| Compound | Symmetry | Functional | R at λ = 650 nm [%] |
|---|---|---|---|
| GaIn5Mg6 | P1, No. 1 | ML-r²SCAN | 80.9 |
| InCo4Mn2Ge | R-3m, No. 166 | ML-r²SCAN | 43.8 |
| Fe5Hf3 | Imma, No. 74 | ML-r²SCAN | 58.3 |
| Ga2Au5Ba | Immm, No. 71 | ML-r²SCAN | 67.1 |